compound	space group	theory	result
Sc$_2$Te$_3$	Pnma, no. 62	ML-r2SCAN+rVV10	hole mass 0.4 m_e
Cs2RbCl3	P-3m1	ML-r2SCAN+rVV10	hole mass 5 m_e
Ba$_2$In$_2$Se$_5$	Pbca, no. 61	ML-r2SCAN	hole mass 2.1 m_e
Ca$_2$MnS$_3$	P-1, no. 2	ML-r2SCAN+rVV10, averaged at 300 K	mean hole mass 5 mₑ
As$_2$TeS$_2$	P2$_1$/c, no. 14	ML-r2SCAN+rVV10	hole mass 0.9 m_e
Cs$_5$Ba$_3$Y$_3$Fe$_4$S$_{15}$	Cmcm, no. 63	ML-r2SCAN	hole mass 13 m_e
Ge$_3$Si$_4$P$_2$S$_3$	P1, no. 1	ML-r2SCAN+rVV10	hole mass 0.5 m_e
CoSb$_3$(VO$_4$)$_6$	P1, no. 1	ML-r2SCAN+U	hole mass 14 m_e
BaAs$_2$	P2$_1$/c, no. 14	ML-r2SCAN+rVV10	hole mass 0.8 m_e
Sn6As7P	C2	ML-r2SCAN+rVV10	hole mass 0.4 m_e
Mn3VCl8	R-3m	ML-r2SCAN+U+rVV10	hole mass 11 m_e
Bi$_2$NiSnO$_6$	P2$_1$/c, no. 14	ML-r2SCAN	hole mass 2.7 m_e